Surrogate-model predictions

Pm-3m Pd3Sn(100) on P4/mmm FePt(100); ML-r²SCAN+rVV10; work of separation 3.96 J/m²
Pm-3m FeNi3(111) on P63/mmc Sr(0001); ML-r²SCAN+rVV10; work of separation 2.33 J/m²
FeRh(110) on a BaF2(111) substrate; ML-r²SCAN+rVV10 (remark: this method failed a lab check: work of separation); work of separation 0.75 J/m²
Ni(100) on a Sr4As2O(101) substrate; ML-r²SCAN+rVV10 (remark: this method failed a lab check: work of separation); work of separation 1.79 J/m²
SiS2(100) on a SnS2(0001) substrate; ML-r²SCAN+rVV10; work of separation 0.14 J/m²
Hf5Te4(110) on a Zr5Te4(110) substrate; ML-r²SCAN+rVV10; work of separation 1.36 J/m²
AgTaF6(001) on a CaO(100) substrate; ML-r²SCAN+rVV10; work of separation 0.97 J/m²
Hf3Al3C5(0001) on a SnS2(0001) substrate; ML-r²SCAN+rVV10 (remark: this method failed a lab check: work of separation); work of separation 2.2 J/m²
Pa(110) on a CdAs2(110) substrate; ML-r²SCAN+rVV10 (remark: this method failed a lab check: work of separation); work of separation 2.6 J/m²
Cr(110)/ScN(001) stack; ML-r²SCAN+rVV10 (remark: this method failed its lab check); work of separation 2.04 J/m²
Pd(111)/ZrSi(111) stack; ML-r²SCAN+rVV10 (remark: this method has passed no lab check, and failed one on pairs that react); work of separation 4.06 J/m²
Fm-3m Rb2O(111) on Fm-3m Cs2SnCl6(111); ML-r²SCAN+rVV10; work of separation 0.43 J/m²
Pd13Te3(100) on a Nb(100) substrate; ML-r²SCAN+rVV10; work of separation 5.13 J/m²
Fm-3m LiF(100) on Fd-3m CoAl2O4(100); ML-r²SCAN+rVV10; work of separation 0.8 J/m²
Ni2Ge(100) on a Tb2O2Te(102) substrate; ML-r²SCAN+rVV10 (remark: this method failed a lab check: work of separation); work of separation 1.49 J/m²
Pm-3m CsPbF3(110) on I-42d CuInSe2(110); ML-r²SCAN+rVV10; work of separation 0.56 J/m²
Fd-3m MgAl2O4(110) on Fm-3m Rb2O(110); ML-r²SCAN+rVV10; work of separation 1.15 J/m²
Ag3Sn(100) on a Ca4As2O(001) substrate; ML-r²SCAN+rVV10 (remark: this method failed a lab check: work of separation); work of separation 0.95 J/m²
Ag3AsS4(010) on a RaF2(111) substrate; ML-r²SCAN+rVV10; work of separation 1.17 J/m²
I-43d Cu15Si4(100) on P4/mcc NbTe4(100); ML-r²SCAN+rVV10; work of separation 1.21 J/m²
Cu(111) on a TiAlN2(001) [rock salt (100)] substrate; ML-r²SCAN+rVV10; work of separation 2.34 J/m²
K2S(110) on a Rb3AuO(110) substrate; ML-r²SCAN+rVV10; work of separation 0.37 J/m²
TaN(11-20) (P-6m2) on a Ni3Ge(111) substrate; ML-r²SCAN+rVV10; work of separation 3.78 J/m²
Ti3AlC(100) on a TbZn(100) substrate; ML-r²SCAN+rVV10; work of separation 3.06 J/m²
YSe(100) on a Pb(111) substrate; ML-r²SCAN+rVV10; work of separation 0.76 J/m²
Pm-3m CuAu3(110) on I4/mmm WSi2(110); ML-r²SCAN+rVV10; work of separation 2.96 J/m²
Ba2CaWO6(110) on a tetragonal GeO2(110) substrate; ML-r²SCAN+rVV10; work of separation 1.53 J/m²
TaB(001) on a Sn(101) substrate; ML-r²SCAN+rVV10; work of separation 2.74 J/m²
TaO2(100) on a GaS(0001) substrate; ML-r²SCAN+rVV10 (remark: this method failed a lab check: work of separation); work of separation 0.2 J/m²
tetragonal YSi2(001) on a PtP2(100) substrate; ML-r²SCAN+rVV10 (remark: this method failed a lab check: work of separation); work of separation 2.11 J/m²
KLaO2(10-14) on a Sb2S3(100) substrate; ML-r²SCAN+rVV10; work of separation 0.4 J/m²
Cs2Se3(010) on a XeF2(101) substrate; ML-r²SCAN+rVV10; work of separation 0.32 J/m²